## Mg2Zn2Te3S (Pm, No. 6)
ML-r2SCAN results
electronic permittivity by r2SCAN: 5.84

## Na4CdP2 (R-3m)
ML-HSE06 results
electronic permittivity: 5.20

## Sr2CoPdO4 (Pm)
ML-r2SCAN+U and PBEsol+U results
electronic permittivity: 7.52

## HfTa2O7 (P2_1/c, No. 14)
ML-HSE06, on the structure from r2SCAN+rVV10 results
electronic permittivity in HSE06: 4.58

## Li4FeO4 (P-1)
ML-r2SCAN+U and HSE06 results
electronic permittivity: 3.67

## CaSe2O3 (Pnma, No. 62)
ML-r2SCAN results
electronic permittivity by r2SCAN: 3.58

## Ag2BeF8 (P21/c)
ML-HSE06 results
electronic permittivity: 2.67

## SnTeS4 (Pnna)
ML-r2SCAN results
electronic permittivity: 8.0

## K3SbO4·8H2O (P1, No. 1)
ML-HSE06 results
electronic permittivity: 2.26

## Ga2Fe4O9 (Pbam, No. 55)
ML-r2SCAN+U and PBEsol+U results
electronic permittivity: 5.86

## Sr2SnGeO6 (Fm-3m, No. 225)
ML-PBE0 results
electronic permittivity: 3.80

## Sr3Ti2O7 (Fmm2)
ML-HSE06 results
electronic permittivity: 4.40